# Approximate values from a learned model for known or invented materials (not first-principles results)

ML-r2SCAN+rVV10 with HSE06 band edges run on PaN(110) [Fm-3m]/Na2Te(110) [Fm-3m] (remark: this method failed a lab check) finished: Ec − EF at the interface = 0.28 eV
ML-r2SCAN+rVV10 run on Cs2Au2Te3 (C2/c) finished: shear modulus = 6.6 GPa